Learned estimates of DFT results for known or invented materials:

| formula | symmetry | functional | imaginary part of the dielectric constant due to interband transitions at 0.5 eV |
|---|---|---|---|
| PtSnGa4 | P21/m | ML-r2SCAN meta-GGA | 115 |
| GdPd2V3 | P6/mmm | ML-r2SCAN meta-GGA | 73 |
| SrRhIrSnP | P4/nmm | ML-r2SCAN meta-GGA | 29 |
| YPd3Al2 | P63/mmc | ML-r2SCAN meta-GGA | 69 |
| Mg2Al3In3 | P63/mcm | ML-r2SCAN meta-GGA | 204 |
| MnRu2As | Fm-3m | ML-r2SCAN meta-GGA | 28 |
| Sc4Pt5Al | P6/mmm | ML-r2SCAN meta-GGA | 77 |
| LaYSb | P4/nmm | ML-r²SCAN+rVV10 | 29 |
| Ba2Ag3Ge2Au10 | Pmn21 | ML-r2SCAN meta-GGA | 72 |
| YMgZn5 | Pnma | ML-r2SCAN meta-GGA | 82 |
| AgZnIn3 | Cmcm | ML-r2SCAN meta-GGA | 138 |
| Cu3Au8Zn2 | Cmmm | ML-r2SCAN meta-GGA | 108 |
| Sc3Mg3CuSiAl | P-6 | ML-r2SCAN meta-GGA | 47 |
| Rh2NiHf | Fmmm | ML-r2SCAN meta-GGA | 58 |
| CaCoLi4 | C2/m | ML-r2SCAN meta-GGA | 61 |
| Ti3NbFe2 | P4/mmm | ML-r2SCAN meta-GGA | 67 |
| La6Y3TaAl3Pd12 | P4/mmm | ML-r2SCAN meta-GGA | 79 |
| BaSrGaSbAs | R3m | ML-r²SCAN+rVV10 | 2.4 |
| In2CoCu3Zn4 | P-4m2 | ML-r2SCAN meta-GGA | 103 |
| Hf3TiRu4 | Pmmm | ML-r2SCAN meta-GGA | 23 |
| Tm6Ge2SbSe3 | C2/m | ML-r²SCAN+rVV10 | 1.3 |
| Ca2PdGa6 | P-3m1 | ML-r2SCAN meta-GGA | 96 |
| La3Ni7S4 | C2/m | ML-r2SCAN meta-GGA | 33 |
| SrRhOs2Ga4 | I4/mcm | ML-r2SCAN meta-GGA | 44 |
| NdTiAl3 | P63/mmc | ML-r2SCAN meta-GGA | 48 |
| Sr8Ca3Sn16Rh4Au9 | P-6 | ML-r2SCAN meta-GGA | 60 |
| AuIn2As | R3m | ML-r2SCAN meta-GGA | 30 |
| Rh3Ir2Pt3 | Immm | ML-r2SCAN meta-GGA | 204 |
| Ti7ZnCo6Ni3 | P4/mmm | ML-r2SCAN meta-GGA | 55 |
| Ba2Y2Bi3 | R-3m | ML-r²SCAN+rVV10 | 6 |
| Sc3Ir4Zn | P4/mmm | ML-r2SCAN meta-GGA | 34 |
| Sc3Zn2Ge | P4/mmm | ML-r2SCAN meta-GGA | 25 |